Surrogate-model predictions

According to ML-predicted r2SCAN+rVV10, ZrW2(111) grown on YMg(110) has a W_sep of 3.48 J/m2.
According to ML-predicted r2SCAN+rVV10, Ac(110) grown on tetragonal YSi2(103) has a W_sep of 1.82 J/m2.
At the ML-predicted r2SCAN+rVV10 level, YNi2(111) grown on Ni3B(010) shows a W_sep of 4.28 J/m2.
At the ML-predicted r2SCAN+rVV10 level, Fe(110) on a Ni2B(112) (CuAl2 structure) substrate (remark: this method has passed no lab check, and failed one on pairs that react) shows a W_sep of 4.68 J/m2.
At the ML-predicted r2SCAN+rVV10 level, Nd2S3(101) grown on SnSe(010) (Cmcm) shows a W_sep of 0.44 J/m2.
At the ML-predicted r2SCAN+rVV10 level, P6422 TaSi2(10-10) on P63/mmc Er(0001) shows a W_sep of 3.57 J/m2.
According to ML-predicted r2SCAN+rVV10, Sr3SiO(100) grown on PbS(110) has a W_sep of 1.31 J/m2.
According to ML-predicted r2SCAN+rVV10, AgGaTe2(110) grown on RbTbS2(10-14) has a W_sep of 0.44 J/m2.
According to ML-predicted r2SCAN+rVV10, Si(111) grown on GaP(111)B has a W_sep of 2.26 J/m2.
According to ML-predicted r2SCAN+rVV10, Im-3m Mo(111) on P-3m1 Pr2O3(0001) (remark: this method failed a lab check: work of separation) has a W_sep of 1.8 J/m2.
At the ML-predicted r2SCAN+rVV10 level, P63/mmc NiSb(10-11) on Fm-3m Cu(110) shows a W_sep of 3 J/m2.
According to ML-predicted r2SCAN+rVV10, AlB2-type YSi2(10-11) grown on Ir4Si5(100) has a W_sep of 2.01 J/m2.
At the ML-predicted r2SCAN+rVV10 level, YIr2(100) grown on CoGe(001) shows a W_sep of 3.58 J/m2.
At the ML-predicted r2SCAN+rVV10 level, hexagonal Co(10-10) grown on CaI2(0001) (remark: this method failed a lab check: work of separation) shows a W_sep of 0.39 J/m2.
At the ML-predicted r2SCAN+rVV10 level, Th2N2Te(103) grown on La2GeI2(0001) shows a W_sep of 0.34 J/m2.
At the ML-predicted r2SCAN+rVV10 level, NbPd3(112) grown on Re(10-11) shows a W_sep of 5.12 J/m2.
At the ML-predicted r2SCAN+rVV10 level, TaB2(0001) grown on rhombohedral LaAlO3(11-20) (remark: this method failed a lab check: work of separation) shows a W_sep of 1.91 J/m2.
According to ML-predicted r2SCAN+rVV10, monoclinic BiVO4(010) grown on Nd2O3(01-11) has a W_sep of 1.37 J/m2.
According to ML-predicted r2SCAN+rVV10, R-3m NaLuS2(0001) on F-43m GaAs(111)A has a W_sep of 0.62 J/m2.
At the ML-predicted r2SCAN+rVV10 level, YB12(110) grown on Ca2PI(10-14) (remark: this method failed a lab check: work of separation) shows a W_sep of 1.5 J/m2.
At the ML-predicted r2SCAN+rVV10 level, Pt(100) grown on GaAs(100) (remark: this method failed a lab check: work of separation) shows a W_sep of 3.73 J/m2.
At the ML-predicted r2SCAN+rVV10 level, Pm-3m LaZn(100) on Fd-3m La2Hf2O7(110) (remark: this method failed a lab check: work of separation) shows a W_sep of 1.05 J/m2.
According to ML-predicted r2SCAN+rVV10, Be(0001) grown on AgAlTe2(110) (remark: this method failed a lab check: work of separation) has a W_sep of 0.78 J/m2.
At the ML-predicted r2SCAN+rVV10 level, LiZn(111) grown on ZrS2(0001) (remark: this method failed a lab check: work of separation) shows a W_sep of 1 J/m2.
According to ML-predicted r2SCAN+rVV10, MoSi2(101) grown on Cu(111) has a W_sep of 3.53 J/m2.
At the ML-predicted r2SCAN+rVV10 level, CoSi2(110) grown on La2O2S(01-11) (remark: this method failed a lab check: work of separation) shows a W_sep of 1.06 J/m2.
At the ML-predicted r2SCAN+rVV10 level, Sr3As4(010) grown on Cu2MgSiS4(010) shows a W_sep of 0.59 J/m2.
At the ML-predicted r2SCAN+rVV10 level, Pnma TiSi(110) on Fm-3m Pd(110) shows a W_sep of 3.94 J/m2.
According to ML-predicted r2SCAN+rVV10, Cmcm YSi(001) on Fm-3m ThO2(111) (remark: this method failed a lab check: work of separation) has a W_sep of 0.97 J/m2.
At the ML-predicted r2SCAN+rVV10 level, CuAu(101) on KMgF3(110) (cubic perovskite structure) (remark: this method failed a lab check: a work of adhesion's change between two substrates) shows a W_sep of 0.47 J/m2.
At the ML-predicted r2SCAN+rVV10 level, Pnma K2SO4(100) on Fm-3m MgO(100) shows a W_sep of 0.39 J/m2.
According to ML-predicted r2SCAN+rVV10, hexagonal Co(10-10) grown on Mg(10-10) has a W_sep of 2.76 J/m2.